# Approximate values from a learned model for real and hypothetical materials (not calculations)

When a Fm-3m Co2FeAl(111)/Pnma YCuS2(001) stack is calculated with ML-r2SCAN+rVV10 with HSE06 band edges (remark: this method failed a lab check), the Schottky barrier height for electrons is 0.92 eV.

We ran ML-r2SCAN+rVV10 with HSE06 band edges on P63mc MoN(10-11) on I4/mcm BaTe2(100) (remark: this method failed a lab check) and found that its Schottky barrier height for electrons is 0.77 eV.

When a Pm-3m TbHg(111)/R-3m NaRhO2(0001) stack, fit 2 is calculated with ML-r2SCAN+rVV10 with HSE06 band edges (remark: this method failed a lab check; 4f levels left out), the Schottky barrier height for electrons is 0.74 eV.

When a P6/mmm NbAu2(10-11)/P-31m CaSb2O6(10-11) stack is calculated with ML-r2SCAN+rVV10 with HSE06 band edges (remark: this method failed a lab check), the Schottky barrier height for electrons is 0.85 eV.

When a Pm-3m VRh3(100)/F-43m CdSe(100) stack is calculated with ML-r2SCAN+rVV10 with HSE06 band edges (remark: this method failed a lab check), the Schottky barrier height for electrons is 0.44 eV.

When a Fm-3m Pd(100)/P63/mmc GaSe(0001) stack is calculated with ML-r2SCAN+rVV10 with HSE06 band edges (remark: this method failed a lab check), the Schottky barrier height for electrons is 0.81 eV.

We ran ML-r2SCAN+rVV10 with HSE06 band edges on a Fm-3m TaN(100)/I4/mmm CaO2(001) stack (remark: this method failed a lab check) and found that its Schottky barrier height for electrons is 3.35 eV.

When a Pnnm PtGe2(110)/Pm-3m BaSnO3(100) stack, fit 2 is calculated with ML-r2SCAN+rVV10 with HSE06 band edges (remark: this method failed a lab check), the Schottky barrier height for electrons is -0.24 eV.

When P4/mmm TiAl(101) on P63mc GaN(0001)A is calculated with ML-r2SCAN+rVV10 with HSE06 band edges (remark: this method failed a lab check), the Schottky barrier height for electrons is 1.19 eV.

We ran ML-r2SCAN+rVV10 with HSE06 band edges on I4/m Ti5Se4(100) on P-3m1 MgAl2C2(10-11) (remark: this method failed a lab check) and found that its Schottky barrier height for electrons is 1.78 eV.

We ran ML-r2SCAN+rVV10 with HSE06 band edges on Fm-3m TiN(100) on Ima2 Ba2In2O5(100) (remark: this method failed a lab check) and found that its Schottky barrier height for electrons is 0.53 eV.

When P4/mmm NbIr(110) on Fm-3m NiO(100) is calculated with ML-r2SCAN+rVV10 with HSE06 band edges (remark: this method failed a lab check), the Schottky barrier height for electrons is 2.42 eV.

When a Cmcm TaB(001)/Pmc21 AlInN2(010) [wurtzite (10-10)] stack is calculated with ML-r2SCAN+rVV10 with HSE06 band edges (remark: this method failed a lab check), the Schottky barrier height for electrons is 0.35 eV.

We ran ML-r2SCAN+rVV10 with HSE06 band edges on a P21/m Pt6Si5(001)/I4/mmm Ba2ZrS4(001) stack (remark: this method failed a lab check) and found that its Schottky barrier height for electrons is -0.61 eV.

We ran ML-r2SCAN+rVV10 with HSE06 band edges on a Fm-3m Co2FeAl(100)/R-3m NaHoO2(10-14) stack (remark: this method failed a lab check; 4f levels left out) and found that its Schottky barrier height for electrons is 2.00 eV.

When a P-6m2 TaN(10-11)/R-3m Sr3P2O8(0001) stack is calculated with ML-r2SCAN+rVV10 with HSE06 band edges (remark: this method failed a lab check), the Schottky barrier height for electrons is 1.78 eV.

When a P4/nmm HfSiS(001)/R-3m Bi2Te3(0001) stack is calculated with ML-r2SCAN+rVV10 with HSE06 band edges (remark: this method failed a lab check), the Schottky barrier height for electrons is -0.45 eV.

When a Fm-3m HfN(100)/Pnma CaZrO3(100) stack is calculated with ML-r2SCAN+rVV10 with HSE06 band edges (remark: this method failed a lab check), the Schottky barrier height for electrons is 0.71 eV.

When a Fm-3m Co2FeSi(110)/P21/c ErS2(100) stack is calculated with ML-r2SCAN+rVV10 with HSE06 band edges (remark: this method failed a lab check; 4f levels left out), the Schottky barrier height for electrons is -0.28 eV.

When Pm-3m TmAu(110) on I-42d AgInSe2(110) is calculated with ML-r2SCAN+rVV10 with HSE06 band edges (remark: this method failed a lab check; 4f levels left out), the Schottky barrier height for electrons is -0.36 eV.

When Fd-3m PrMg2(111) on R-3m Th3N4(0001) is calculated with ML-r2SCAN+rVV10 with HSE06 band edges (remark: this method failed a lab check; 4f levels left out), the Schottky barrier height for electrons is 0.49 eV.

When a Fd-3m HfMo2(100)/Fm-3m MgO(100) stack is calculated with ML-r2SCAN+rVV10 with HSE06 band edges (remark: this method failed a lab check), the Schottky barrier height for electrons is 2.25 eV.

When P4/mmm CoPt(001) on F-43m ZnS(100) is calculated with ML-r2SCAN+rVV10 with HSE06 band edges (remark: this method failed a lab check), the Schottky barrier height for electrons is 1.94 eV.

When Fm-3m Pd(110) on P21/c As2Se3(010) is calculated with ML-r2SCAN+rVV10 with HSE06 band edges (remark: this method failed a lab check), the Schottky barrier height for electrons is 1.20 eV.

When a P-6m2 MoC(10-11)/F-43m TiCoSb(110) stack is calculated with ML-r2SCAN+rVV10 with HSE06 band edges (remark: this method failed a lab check), the Schottky barrier height for electrons is 0.62 eV.

When a Fm-3m ZrC(100)/P4/nmm PrOBr(001) stack is calculated with ML-r2SCAN+rVV10 with HSE06 band edges (remark: this method failed a lab check; 4f levels left out), the Schottky barrier height for electrons is 1.38 eV.

We ran ML-r2SCAN+rVV10 with HSE06 band edges on Pm-3m YMg(100) on P63mc BeO(10-10) (remark: this method failed a lab check) and found that its Schottky barrier height for electrons is 3.95 eV.

When a P-62m TaN(10-11)/P-3m1 La2O2S(0001) stack is calculated with ML-r2SCAN+rVV10 with HSE06 band edges (remark: this method failed a lab check), the Schottky barrier height for electrons is 0.98 eV.

When Pmmn Cu3Sn(001) on Fm-3m CaSe(100) is calculated with ML-r2SCAN+rVV10 with HSE06 band edges (remark: this method failed a lab check), the Schottky barrier height for electrons is 1.32 eV.

When Pm-3m MgAu(110) on R-3m Bi2Se3(0001) is calculated with ML-r2SCAN+rVV10 with HSE06 band edges (remark: this method failed a lab check), the Schottky barrier height for electrons is -0.92 eV.

When a Fm-3m Pt(110)/Pnma PrScO3(100) stack, fit 2 is calculated with ML-r2SCAN+rVV10 with HSE06 band edges (remark: this method failed a lab check; 4f levels left out), the Schottky barrier height for electrons is 3.37 eV.

We ran ML-r2SCAN+rVV10 with HSE06 band edges on a R-3m Sb(0001)/P-3m1 Rb2PtC2(11-20) stack, fit 2 (remark: this method failed a lab check) and found that its Schottky barrier height for electrons is 1.02 eV.